Within ML-DFT (r2SCAN), HfSr/a-ZrO2, with 7 interfacial O atoms per nm² (remark: a learned potential made the glass) is found to have a unrelaxed work of separation of 3.31 J/m². crystalline AgIr on amorphous HfO2 with 4.5 O/nm² between them was studied in ML-DFT (r2SCAN) (remark: a learned potential made the glass), where its unrelaxed work of separation equals 2.30 J/m². Within ML-DFT (r2SCAN), MoAg/a-ZrO2 (remark: a learned potential made the glass) is found to have a unrelaxed work of separation of 0.85 J/m². Tl3Ir/a-Al2O3 was studied in ML-DFT (r2SCAN) (remark: a learned potential made the glass), where its unrelaxed work of separation equals 0.31 J/m². Within ML-DFT (r2SCAN), crystalline PbW/a-ZrO2, with 4.5 interfacial O atoms per nm² (remark: a learned potential made the glass) is found to have a unrelaxed work of separation of 2.02 J/m². Ir3Ta on amorphous HfSiO4 was studied in ML-DFT (r2SCAN) (remark: a learned potential made the glass), where its unrelaxed work of separation equals 1.40 J/m². Within ML-DFT (r2SCAN), Ta3Hf/a-Al2O3 (remark: a learned potential made the glass) is found to have a unrelaxed work of separation of 3.41 J/m². BiCa/a-Al2O3, with 2 interfacial O atoms per nm² was studied in ML-DFT (r2SCAN) (remark: a learned potential made the glass), where its unrelaxed work of separation equals 2.15 J/m².